YScO2Pt4 in P21 | ML-r²SCAN | L*: 72
Ag5Al4Ga2 in P2/m | ML-r²SCAN | L*: 90
Hf3IrAl3Si2 (hafnium iridium aluminum silicide) in P-62m, No. 189 | ML-r²SCAN | L*: 77
Sr3Cr26Cd3As6Ru35 in F-43m | ML-r²SCAN | L*: 82
Ca2Fe2Cu4As5 (calcium iron copper arsenide) in P-42_1m, No. 113 | ML-r²SCAN | L*: 72
V-Pd-Sn compound V2PdSn4 in C2/c, No. 15 | ML-r²SCAN | L*: 78
Ti-Cd-Al compound Ti2Cd3Al in Cmcm, No. 63 | ML-r²SCAN | L*: 76
Zr-Co-Mo-Ga compound ZrCoMoGa2 in I-4m2, No. 119 | ML-r²SCAN | L*: 78